Surrogate-model predictions

Task: estimate the ML-r2SCAN+rVV10 result for cubic SiGe(110) on tetragonal ZnF2(110).
Answer: work of separation 1.22 J/m²

Task: estimate the ML-r2SCAN+rVV10 result for orthorhombic Cr3C2(001) on rhombohedral PrAlO3(01-12) (remark: this method failed a lab check: work of separation).
Answer: work of separation 1.89 J/m²

Task: estimate the ML-r2SCAN+rVV10 result for cubic ScS(100) on trigonal HfS2(0001) (remark: this method failed a lab check: work of separation).
Answer: work of separation 0.72 J/m²

Task: estimate the ML-r2SCAN+rVV10 result for orthorhombic Mo2C(101) on cubic Co2MnGa(111).
Answer: work of separation 4.83 J/m²

Q: What does ML-r2SCAN+rVV10 give for hexagonal Co(10-11) on orthorhombic TiSi(001)?
A: The work of separation is 3.66 J/m².

Q: What does ML-r2SCAN+rVV10 give for Pa-3 PdAs2(110) on P63/mmc Hf2S(0001)?
A: The work of separation is 3.61 J/m².

Task: estimate the ML-r2SCAN+rVV10 result for cubic Mo3Ge(110) on rhombohedral Ni3Se2(10-11).
Answer: work of separation 3.05 J/m²

Task: estimate the ML-r2SCAN+rVV10 result for orthorhombic Co2Si(101) on tetragonal KN3(112) (remark: this method failed a lab check: work of separation).
Answer: work of separation 0.83 J/m²